* In0.125Al0.0625Ga0.8125As/Al0.0625In0.9375As0.875P0.125 heterojunction on a (001) InP substrate: ML-HSE06 with spin–orbit coupling (remark: this method failed a lab check) conduction band step from In0.125Al0.0625Ga0.8125As to Al0.0625In0.9375As0.875P0.125 -0.20 eV
* RbVWO6 [P-31c]: ML-DFT (r2SCAN) formation energy from the elements -2.40 eV atom⁻¹
* SrVO3 on Si(001), with segregated S: ML-DFT (r2SCAN) interface energy per unit area -1.51 J/m2
* ordered Ga0.5Al0.5N [Pna21], Al_Ga + Ga_Al antisite pair, charge: 0: ML-DFT (r2SCAN) energy cost of swapping two nearby atoms 0.10 eV
* Fm-3m Al(100) on Fd-3m C(111): ML-r2SCAN+rVV10 with HSE06 band edges (remark: this method failed a lab check) barrier height ΦBn 4.20 eV
* Ca9Ni3Ag7BiAu6 [R3m], (11-26) face: ML-DFT (r2SCAN) specific surface energy 0.82 J/m2
* amorphous Nb49Ge20W21Si10 oxide: ML-r2SCAN+rVV10 (remark: a learned potential made the glass) mass per unit volume 4.06 g/cc
* PtTe/ML PbI2: ML-r2SCAN+rVV10 work of separation without relaxation 0.22 J/m2
* Re3Si–a-HfO2 interface: ML-DFT (r2SCAN) (remark: a learned potential made the glass) ideal work of separation with unrelaxed surfaces 1.80 J/m2
* melt-quenched amorphous aluminum gallium strontium oxynitride (Al0.43Ga0.38Sr0.19O0.937N0.312): ML-hybrid DFT (HSE06) (remark: a learned potential made the glass) estimated band gap Eg including band-tail states 3.59 eV
* Ca3Mg3ScCuTe8 [I-42m]: ML-HSE06+D3 estimated E_gap 2.08 eV
* Sc2Hf4Ga3C3 [Cmcm], (151) surface: ML-DFT (r2SCAN) specific surface energy 1.91 J/m2
* Nb(110) on Sn-terminated CaSnO3(010) (orthorhombic perovskite structure): ML-r2SCAN+rVV10 (remark: this method failed a lab check) ideal work of separation (W_sep) 3.75 J/m2
* SnP4O12 [C2/c]: ML-DFT (r2SCAN) hole mass 11.7 m0
* D03 triiron aluminide, (210) face: ML-DFT (r2SCAN) specific surface energy 2.25 J/m2
* β-(AlxGa1−x)2O3 (x = 0.625)/β-AlLuxGa1−xO3 (x = 0.5) heterojunction on a (−201) β-In0.25Ga1.75O3 substrate: an ML model of a dielectric-dependent hybrid with spin–orbit coupling (remark: this method failed a lab check) conduction band step from β-Al1.25Ga0.75O3 to β-AlLu0.5Ga0.5O3 0.23 eV